Estimates, from a fitted model

Columns: ML-estimated bulk modulus B [GPa]; ML-estimated shear modulus [GPa]
La2Sn2S7 (Fd-3m) 72 33.3
ErAsO4 144 62
Ba3SrCr4S12 52 27.2
Ag2Cl 55 12.2
Mn(CN)2 40.5 14.7
Mg3Al2Ge3O12 garnet 160 85
MgMnIrO6 168 81
Au0.02Pd0.98Te2 65 25.7
GdSbO4 (No. 141) 134 54
Cu6Mn5 103 51
Sc2Cu4Ge3H4O15 94 44.8
Ti2BS 164 110
Yb5Sn3 47.2 27.4
NdN0.96O0.04 150 85
OGe 39.6 32.5
Ag0.81Ge0.19 95 26.0
Zr2OS 158 74
LiLa4C7N13 79 35.0
Zr2Yb3Ru 58 23.4
Tb2O2HfN2 169 91
ZnNi2O4 (No. 141) 186 55
AgSn4 57 12.2
BiFO2Pb 53 23.2
KGeBiO4 42.0 24.9